A fitted model's guesses for known or invented materials.

With ML-r2SCAN+rVV10, we obtain for PbCuScTe2Se (Cmcm) a C13 of 32 GPa.
With ML-r2SCAN, we obtain for orthorhombic La$_2$PdSn$_4$ (Amm2) a C13 of 49 GPa.
With ML-r2SCAN, we obtain for hexagonal Sc$_2$NbFe$_3$Au$_9$ (P6$_3$/mcm) a C13 of 96 GPa.
Calculations on monoclinic LiInO(AsO$_4$) (P2$_1$/m) with ML-r2SCAN yield a C13 of 45 GPa.
With ML-r2SCAN+U, we obtain for Y2HgRuO7 (Imma) a C13 of 114 GPa.
Calculations on Nb5Ru10ZnB4 (P4/m, No. 83) with ML-r2SCAN yield a C13 of 185 GPa.
Calculations on MgMnZnPd3 (Cmmm) with ML-r2SCAN yield a C13 of 110 GPa.
Calculations on monoclinic La$_4$RhIr$_2$ (C2/m) with ML-r2SCAN yield a C13 of 44 GPa.
Calculations on trigonal Hf$_3$PdC (P$\bar{3}$1m) with ML-r2SCAN yield a C13 of 98 GPa.
Calculations on ScCrO3 (Pnma) with ML-r2SCAN+U yield a C13 of 149 GPa.
With ML-r2SCAN, we obtain for orthorhombic HfPtCu (Cmcm) a C13 of 136 GPa.
Calculations on C18H30Ag6Ge4O18S2 (P-1) with ML-r2SCAN+rVV10 yield a C13 of 19 GPa.
With ML-r2SCAN, we obtain for rhombohedral La$_3$Pt$_8$Ag (R3m) a C13 of 112 GPa.
With ML-r2SCAN+rVV10, we obtain for Y5Nb3Se10S4 (P21/m) a C13 of 32 GPa.
With ML-r2SCAN+rVV10, we obtain for orthorhombic H$_{32}$C$_{21}$N$_4$O$_{21}$ (Aea2) a C13 of 16 GPa.
With ML-r2SCAN+U, we obtain for monoclinic Li$_2$Ca$_3$Cr$_5$F$_{23}$ (C2/c) a C13 of 40 GPa.
Calculations on tetragonal RhAu$_4$Zn$_2$ (I4/mmm) with ML-r2SCAN yield a C13 of 125 GPa.
Calculations on ScCuBi2 (P4/nmm) with ML-r2SCAN yield a C13 of 54 GPa.
Calculations on Ac2YO2 (I4/mmm) with ML-r2SCAN yield a C13 of 34 GPa.
Calculations on rhombohedral BaGa$_2$Ta$_2$(PO$_4$)$_6$ (R3) with ML-r2SCAN+U yield a C13 of 45 GPa.
Calculations on hexagonal Sc$_3$Hf$_3$CuTe$_2$ (P$\bar{6}$2m) with ML-r2SCAN yield a C13 of 64 GPa.
With ML-r2SCAN, we obtain for tetragonal Y$_4$ZrRh$_5$ (P4/mmm) a C13 of 98 GPa.
Calculations on tetragonal Mn$_{12}$Nb$_{11}$Zn$_2$Ga$_2$Ag (I$\bar{4}$m2) with ML-r2SCAN yield a C13 of 89 GPa.
Calculations on hexagonal Ti$_4$C$_2$BiAs (P$\bar{6}$m2) with ML-r2SCAN yield a C13 of 99 GPa.